Estimates, from a fitted model

Columns: ML-estimated band gap [eV]; ML-estimated ion-clamped dielectric constant; ML-estimated thermal expansion coefficient [10⁻⁶/K]
Y0.4Sc0.6TlS2 [P6_3/mmc]: 1.7, 7.3, 15.3
Hg3IPSe4: 2.2, 7.8, 22.5
Sn0.99In0.02Ga0.02Te0.97O0.03: 0.30, 37.6, 18.6
Fe0.88K0.2O8Ti3.8: 1.1, 5.7, 8.7
La2Mo4S15: 1.7, 6.9, 12.7
Sr2V2CuO8: 2.1, 3.77, 9.6
CoH2C2Ge4: 1.4, 10.0, 12.5
Cd0.79Hg0.21Se: 1.0, 7.2, 3.2
BaHg0.9Cd0.1S2: 2.0, 5.9, 14.0
CaRu2Se6: 0.67, 13.8, 11.2
CaMg5Sb4: 0.9, 10.2, 18.2
Na0.5GePb1.7Hg0.05S4: 2.1, 7.3, 15.5
NdTaN2O: 2.0, 9.0, 8.5
Cs0.96Rb0.04Te2O6: 1.3, 5.9, 11.6
Si0.8Ge0.2C: 2.8, 6.6, 2.8
SbP0.92S0.08O4: 4.1, 3.60, 14.0
K3Hf2P5S18: 2.8, 4.57, 18.3
FeBeMo3O8: 1.1, 5.7, 7.1
P2Pb4Se6O21: 4.3, 3.93, 19.8
Cu0.45Ag0.49Li0.01InTe2: 0.9, 9.3, 8.1
Tl2Cd2PdBr8: 2.2, 4.25, 26.0
EuHSeO5: 3.2, 3.33, 11.8
AlGaS3: 3.4, 4.88, 9.2
Pr3WI3O6: 2.7, 4.89, 14.0